Estimates for ideal, clean interfaces

crystal  method  work of separation [J/m^2]
TiC (100)/YGe₃ (010)  ML-estimated r2SCAN+rVV10  2.3